Calculated results with some random noise added

With approximate HSE06, we obtain for F at an O site paired with a N atom at an interstitial site in monoclinic HfO2 (remark: F_O–N_i can rearrange into a lower defect) a location of ε(+2/0) above the valence band edge of 2.44 eV.
With approximate HSE06, we obtain for a single Be atom replacing Ga with the Mg_Ga substitutional defect as its nearest neighbour in wurtzite GaN (remark: the host may rearrange around Be_Ga–Mg_Ga(+1)) a +1/-1 thermodynamic level (from VBM) of 0.12 eV.
Calculations on substitutional P on the Si sublattice in Si2N2O in Cmc21 with approximate HSE06 yield a +1/-1 thermodynamic level (from VBM) of 4.97 eV.
With approximate HSE06, we obtain for a complex of one Al atom in place of a host Zn atom and Al substituting for Zn at nearest-neighbour separation in ZnTe in F-43m a thermodynamic charge transition level (+2/0) from the valence band of 1.78 eV.
Calculations on a Mn_i interstitial in silicon with approximate HSE06 yield a ε(+2/+1) − E_V of 0.31 eV.
Calculations on a Zr_Ga substitution beside substitutional Cl on the O sublattice in β-Ga2O3 with approximate HSE06 (remark: the host may rearrange around Cl_O–Zr_Ga(0); at or just beyond a band edge in HSE06) yield a +2/0 charge-state transition energy above the VBM of 4.91 eV.
With approximate HSE06, we obtain for C on O's site next to interstitial F in α-quartz SiO2 in P3221 (remark: C_O–F_i can rearrange into a lower defect) a E(+1/0) − E_VBM of 2.26 eV.
With approximate HSE06, we obtain for the 1NN complex of a single Si atom replacing Al with the La-on-Al substitution in α-Al2O3 (remark: some electrons of La_Al–Si_Al(-3) may be the host's own) a transition level above valence band (-1/-3) of 7.49 eV.
Calculations on a Mg_C substitution in diamond with approximate HSE06 yield a +1/0 level, VBM-referenced of 1.57 eV.
Calculations on the Ga_Zr-Ge_Zr pair in monoclinic ZrO2 with approximate HSE06 (remark: the host may rearrange around Ga_Zr–Ge_Zr(+1); the host may rearrange around Ga_Zr–Ge_Zr(+2)) yield a +2/+1 charge-state transition energy above the VBM of 0.07 eV.
With approximate HSE06, we obtain for a vacancy of In next to interstitial H in cubic In2O3 (remark: the host may rearrange around v_In–H_i(+2); the host may rearrange around v_In–H_i(+1)) a transition level above valence band (+2/+1) of 0.51 eV.
With approximate HSE06, we obtain for chlorine replacing a carbon atom in 4H-SiC a ε(0/-1) referenced to the valence band edge of 2.98 eV.
With approximate HSE06, we obtain for C on B's site next to C on B's site in h-BN in P63/mmc a transition level above valence band (+2/+1) of 2.23 eV.
Calculations on substitutional F on the O site as a nearest neighbour of a vacancy left by a missing Al atom in rhombohedral perovskite LaAlO3 with approximate HSE06 (remark: the host may rearrange around F_O–v_Al(+2); the host may rearrange around F_O–v_Al(+1)) yield a +2/+1 thermodynamic level (from VBM) of 0.09 eV.
Calculations on the nearest-neighbour configuration of N substituting for O and Ga substituting for Hf in HfZrO4 in Pc (an ordered alloy) with approximate HSE06 (remark: Ga_Hf–N_O(+4) has rearranged away from the named sites) yield a +4/+3 level, VBM-referenced of 0.12 eV.
Calculations on the nearest-neighbour configuration of F occupying one O site and a single Si atom replacing Hf in hafnon, HfSiO4 with approximate HSE06 (remark: F_O–Si_Hf(-5) can rearrange into a lower defect; some electrons of F_O–Si_Hf(-5) may be the host's own; F_O–Si_Hf(-5) may not be converged) yield a ε(-1/-5) above the valence band maximum of 6.8 eV.
With approximate HSE06, we obtain for the nearest-neighbour pair of C substituting for N and the Si-on-N substitution in β-Si3N4 a position of the 0/-2 level above the VBM of 4.65 eV.
Calculations on Si replacing a Ge atom next to an Y_Ge substitution in quartz-type GeO2 with approximate HSE06 (remark: Si_Ge–Y_Ge can rearrange into a lower defect; the host may rearrange around Si_Ge–Y_Ge(+1); the host may rearrange around Si_Ge–Y_Ge(+2)) yield an energy of the +2/+1 transition above the valence band top of 1.39 eV.